# Machine-learning estimates for known or invented materials

With an ML model of a dielectric-dependent hybrid + SOC, we obtain for BaHf0.75Ti0.25O3/K0.5Ag0.5SbO3 on SrTiO3(001) (remark: this method failed a lab check) a VBM of the first layer relative to the second layer of -0.56 eV. With an ML model of a dielectric-dependent hybrid + SOC, we obtain for CaTi0.75Ge0.25O3/BaHf0.25Ti0.75O3 on LaAl0.25Sc0.75O3(001) (remark: this method failed a lab check) a VBM of the first layer relative to the second layer of 0.03 eV. Calculations on β-Al0.5In0.25Ga1.25O3/β-Al0.5Ga1.5O3 on β-Al1.5In0.25Ga0.25O3(−201) with an ML model of a dielectric-dependent hybrid + SOC (remark: this method failed a lab check) yield a VBM of the first layer relative to the second layer of 0.23 eV. With an ML model of a dielectric-dependent hybrid + SOC, we obtain for the β-(Al₀.₇₅Ga₀.₂₅)₂O₃/β-AlGaO₃ interface (substrate: β-Al₀.₇₅In₀.₂₅GaO₃(2̄01)) (remark: this method failed a lab check) a VBM of the first layer relative to the second layer of -0.18 eV. With an ML model of a dielectric-dependent hybrid + SOC, we obtain for Ca0.5Pb0.5TiO3/LaGa0.5In0.5O3 on Ba0.5Pb0.5TiO3(001) (remark: this method failed a lab check) a VBM of the first layer relative to the second layer of 1.32 eV. With an ML model of a dielectric-dependent hybrid + SOC, we obtain for β-Ga2O3/β-Al1.25Ga0.75O3 on β-Al2O3(001) (remark: this method failed a lab check) a VBM of the first layer relative to the second layer of 0.22 eV. With an ML model of a dielectric-dependent hybrid + SOC, we obtain for the K₀.₅Ag₀.₅TaO₃/SrZr₀.₅Sn₀.₅O₃ interface (substrate: LaGa₀.₂₅In₀.₇₅O₃(001)) (remark: this method failed a lab check) a VBM of the first layer relative to the second layer of 0.78 eV. Calculations on the AgNbO₃/LaScO₃ interface (substrate: NaNbO₃(001)) with an ML model of a dielectric-dependent hybrid + SOC (remark: this method failed a lab check) yield a VBM of the first layer relative to the second layer of 0.86 eV. With an ML model of a dielectric-dependent hybrid + SOC, we obtain for the CaTiO₃/SrHf₀.₅Sn₀.₅O₃ interface (substrate: Ba₀.₅Pb₀.₅Zr₀.₅Sn₀.₅O₃(001)) (remark: this method failed a lab check) a VBM of the first layer relative to the second layer of 0.93 eV. Calculations on the CaTiO₃/SrSnO₃ interface (substrate: SrTiO₃(001)) with an ML model of a dielectric-dependent hybrid + SOC (remark: this method failed a lab check) yield a VBM of the first layer relative to the second layer of 0.84 eV. With an ML model of a dielectric-dependent hybrid + SOC, we obtain for the β-Al₀.₅In₀.₂₅Ga₁.₂₅O₃/β-(Al₀.₇₅In₀.₂₅)₂O₃ interface (substrate: β-Al₀.₇₅Ga₁.₂₅O₃(010)) (remark: this method failed a lab check) a VBM of the first layer relative to the second layer of 0.35 eV. With an ML model of a dielectric-dependent hybrid + SOC, we obtain for the SrHfO₃/BaHf₀.₅Sn₀.₅O₃ interface (substrate: LaScO₃(001)) (remark: this method failed a lab check) a VBM of the first layer relative to the second layer of 0.09 eV. With an ML model of a dielectric-dependent hybrid + SOC, we obtain for the KTaO₃/AgNbO₃ interface (substrate: Sr₀.₅Pb₀.₅Sn₀.₇₅Ti₀.₂₅O₃(001)) (remark: this method failed a lab check) a VBM of the first layer relative to the second layer of -0.77 eV. With an ML model of a dielectric-dependent hybrid + SOC, we obtain for the β-Al₁.₂₅In₀.₂₅Ga₀.₅O₃/β-(Al₀.₆₂₅Ga₀.₃₇₅)₂O₃ interface (substrate: β-Al₀.₅Ga₁.₅O₃(001)) (remark: this method failed a lab check) a VBM of the first layer relative to the second layer of 0.03 eV. With an ML model of a dielectric-dependent hybrid + SOC, we obtain for the CaSnO₃/SrSnO₃ interface (substrate: NdGaO₃(001)) (remark: this method failed a lab check) a VBM of the first layer relative to the second layer of -0.04 eV. With an ML model of a dielectric-dependent hybrid + SOC, we obtain for β-In0.25Ga1.75O3/β-Al0.75In0.5Ga0.75O3 on β-Al0.25Ga1.75O3(010) (remark: this method failed a lab check) a VBM of the first layer relative to the second layer of -0.09 eV. With an ML model of a dielectric-dependent hybrid + SOC, we obtain for the La₀.₅Bi₀.₅ScO₃/Sr₀.₅Pb₀.₅SnO₃ interface (substrate: Ba₀.₅Sr₀.₅Hf₀.₂₅Sn₀.₇₅O₃(001)) (remark: this method failed a lab check) a VBM of the first layer relative to the second layer of 0.35 eV. With an ML model of a dielectric-dependent hybrid + SOC, we obtain for the SrZr₀.₇₅Sn₀.₂₅O₃/PbSnO₃ interface (substrate: BiLuO₃(001)) (remark: this method failed a lab check) a VBM of the first layer relative to the second layer of -1.00 eV. With an ML model of a dielectric-dependent hybrid + SOC, we obtain for the Sr₀.₅Pb₀.₅TiO₃/Ba₀.₅Pb₀.₅SnO₃ interface (substrate: Sr₀.₅Pb₀.₅HfO₃(001)) (remark: this method failed a lab check) a VBM of the first layer relative to the second layer of 0.93 eV. Calculations on the Sr₀.₅Ca₀.₅SnO₃/NaSbO₃ interface (substrate: CaZr₀.₇₅Ti₀.₂₅O₃(001)) with an ML model of a dielectric-dependent hybrid + SOC (remark: this method failed a lab check) yield a VBM of the first layer relative to the second layer of -0.03 eV. With an ML model of a dielectric-dependent hybrid + SOC, we obtain for the Ba₀.₅Pb₀.₅Hf₀.₂₅Sn₀.₇₅O₃/K₀.₅Na₀.₅TaO₃ interface (substrate: La₀.₅Bi₀.₅LuO₃(001)) (remark: this method failed a lab check) a VBM of the first layer relative to the second layer of 0.02 eV. With an ML model of a dielectric-dependent hybrid + SOC, we obtain for the β-Al₀.₇₅In₀.₂₅GaO₃/β-(Al₀.₆₂₅Ga₀.₃₇₅)₂O₃ interface (substrate: β-Al₀.₅Ga₁.₅O₃(010)) (remark: this method failed a lab check) a VBM of the first layer relative to the second layer of 0.10 eV. Calculations on the La₀.₅Y₀.₅Al₀.₅Ga₀.₅O₃/KTaO₃ interface (substrate: SmGaO₃(001)) with an ML model of a dielectric-dependent hybrid + SOC (remark: this method failed a lab check) yield a VBM of the first layer relative to the second layer of 0.00 eV. Calculations on Ca0.5Pb0.5HfO3/AgTaO3 on LaScO3(001) with an ML model of a dielectric-dependent hybrid + SOC (remark: this method failed a lab check) yield a VBM of the first layer relative to the second layer of 0.40 eV.